Provenance: each value below was estimated by a machine-learned model emulating the named method, and none was calculated or measured. Some random noise has been added.

Note that the ML-r²SCAN segregation energy (dopant energy at the best interface site minus that inside the semiconductor) for an interface between Mo3Ge (A15) and Si(111) containing a single Ti interstitial (remark: an idealized interface) is about -2.40 eV.
With the ML-r2SCAN+rVV10 functional, the relaxed separation work for the Sn(100)/NbN(001) boundary decorated with 1.20 ML of S (remark: this method has passed no lab check, and failed one on pairs that react) works out to 0.37 J/m^2.
Based on ML-HSE06, the binding energy (positive if they attract) (between neutral defects) for Si-site Mg paired with Si-site S in zinc blende SiGe (#216, ordered arrangement of the alloy atoms) is estimated at 1.5 eV.
If you need the segregation energy (minimum dopant energy over interface sites minus its energy within the semiconductor) for interstitial Al located at the Ge(110)/Mo3Ge (A15) boundary (remark: an idealized interface), ML-r²SCAN gives about -3.2 eV.
The ML-r²SCAN number for the segregation energy (best interface site versus semiconductor bulk, negative values favour pile-up) of Re on Ge(001) with an interstitial Cl atom at the interface (remark: an idealized interface) is -3.3 eV.
Result for a complex of substitutional sodium and substitutional yttrium (NaSi–YSi) in Si, ML-HSE06 level, complex binding energy (energy cost of separating the pair) for neutral defects: 3.2 eV.
Evaluating the binding energy of the complex (energy cost of separating the pair) for neutral defects for a complex of the boron vacancy and a carbon dopant on an arsenic site in cubic BAs with ML-HSE06 gives 0.82 eV.
The short answer is that the ML-r2SCAN+rVV10 relaxed separation energy per unit area for TiN(001) on Ru-ended RuSi(111) with 1.3e15 atoms/cm² of S between them (remark: this method has passed no lab check, and failed one on pairs that react) is about 1.0 J/m^2.
Estimated relaxed adhesion energy (work per area to split the interface, minimized over which surface keeps the impurity) for Ta2C(01-11) coated with Ce(001), with H impurities at 8.6e14 cm⁻² at the boundary (remark: not checked against measurements) (ML-r²SCAN): 2.74 J/m^2.
